Properties predicted by machine learning for known or invented materials (not calculations).

Task: estimate the ML-r²SCAN result for amorphous MgO/Sc₂O₃-doped GeO₂ (15.3 mol% MgO and 9.3 mol% Sc₂O₃) (remark: a learned potential made the glass).
Answer: energy of formation per atom -2.41 eV atom⁻¹

Q: What does ML-r²SCAN give for the (001) surface of CaAl2HfO6 (space group Pbcn)?
A: The E_surf is 1.45 J/m2.

Q: What does ML-r²SCAN give for titanium containing dissolved beryllium at 450 kelvin?
A: The ΔG_seg at grain boundaries is -0.39 eV.

Q: What does ML-r2SCAN+rVV10 give for ordered Ga₀.₂Al₀.₈As (space group Imm2)?
A: The direction-averaged phonon thermal conductivity of the isotopically pure crystal at room temperature from the Boltzmann transport equation with r2SCAN is 46 W/m·K.